Crystal  Symmetry  Case  Theory  Result
barium yttrium thorium sulfide (Ba₂Y₂ThS₇)  C2/c  temperature: 300  ML-r2SCAN+D4  κL (avg., isotopically pure, 300 K, r2SCAN-BTE) 1.7 W/m·K
yttrium silver silicide (YAg₂Si₂)  I4/mmm  (103) surface plane  ML-r2SCAN meta-GGA  work function Φ 4.2 eV
ordered Mg₀.₅Cd₀.₅Te  Pmc2₁  -  ML-r2SCAN+rVV10  hole effective mass 0.9 m0
half-Heusler HfNiSi (110) surface  -  -  ML-RPBE  ΔE_C (RPBE) 1.4 eV